# ML estimates for materials that may not exist (not simulated directly)

We ran ML-HSE06 on Ag on Ti's site in AgTiO2Cl (Cmcm) (remark: further charges may be stable) and found that its (0/-) charge transition level above the VBM is 0.55 eV.